CaCN2 (I-42d), Ca migration by the interstitial mechanism, charge: 2, path: the easiest
functional: ML-HSE06 on a learned potential's paths
migration barrier: 0.42 eV

Al6Fe7Ti4 (Im-3m)
functional: ML-r2SCAN meta-GGA
mean linear thermal expansion at 300 K: 10.0 ppm/K

PdHfGeAs (P4/nmm), (100) surface
functional: ML-r2SCAN meta-GGA
surface energy: 1.42 J/m²

SnPdTb (Pnma)
functional: ML-r2SCAN meta-GGA
shear modulus: 39.9 GPa